Estimates from a network trained on simulations for possibly hypothetical materials (not simulated directly):

compound; method; remark; electron barrier [eV]
monolayer SnS2 on Sb(0001); ML-r2SCAN+rVV10 with HSE06 band edges; this method failed a lab check; 0.2